compound; functional; interface energy E_int [J m-2]
ZnSe(001) with a ZrGa2 overlayer; ML-r²SCAN; 0.31
In2AsP(001) with a NiSi2 overlayer; ML-r²SCAN; 0.89
BeTe(001) with a WC overlayer; ML-r²SCAN; 2.83
Mo3Si on Ge(110); ML-r²SCAN; 1.46
TaRh3 on GaAs(001); ML-r²SCAN; 0.77
InAlAs2(001) with a ZrRh3 overlayer; ML-r²SCAN; 0.27
AlGaSb2(110) with a Sc overlayer; ML-r²SCAN; -1.59
CdZnTe2(110) with a Tl overlayer; ML-r²SCAN; 0.16
ZnS(110) with a Ti5Sn3 overlayer; ML-r²SCAN; -0.18
SiGe(001) with an Yb3Si5 overlayer; ML-r²SCAN; 0.80
PdTe2 on ZnO(000-1); ML-r²SCAN; 1.10
β-Ga2O3(010) with a Mo2C overlayer; ML-r²SCAN; 2.27
Cd2SeTe(110) with an ErPt3 overlayer; ML-r²SCAN; 0.57
CdZnTe2(001) with a PdSn overlayer; ML-r²SCAN; 0.77
β-Ga2O3(001) with an YPd3 overlayer; ML-r²SCAN; -0.27
GaAs(001) with a Lu overlayer; ML-r²SCAN; -3.33
CdS(10-10) with a Ti3Cu4 overlayer; ML-r²SCAN; -0.81
ZnTe(001) with a LaRu2 overlayer; ML-r²SCAN; -1.14
AuPb2 on InAs(110); ML-r²SCAN; 0.53
ScRh3 on α-Ga2O3(0001); ML-r²SCAN; -0.79
Y2In on β-Ga2O3(100); ML-r²SCAN; -5.82
Y on GaAs(110); ML-r²SCAN; -3.53
Ga on AlP(001); ML-r²SCAN; 0.66
AlGaN2(10-10) with a MoIr3 overlayer; ML-r²SCAN; 2.58
FeSn on BAs(001); ML-r²SCAN; 1.33
Ge(001) with a LaIr2 overlayer; ML-r²SCAN; 0.14
ZnO(10-10) with a Tm overlayer; ML-r²SCAN; -7.10
3C-SiC(110) with a Zr2Pd overlayer; ML-r²SCAN; 1.29
InAlAs2(001) with a TaSi2 overlayer; ML-r²SCAN; 1.60
Mo on AlSb(001); ML-r²SCAN; 1.21
AlGaN2(10-10) with a Sc5Sn3 overlayer; ML-r²SCAN; -0.48
diamond(110) with a HfRh3 overlayer; ML-r²SCAN; 4.04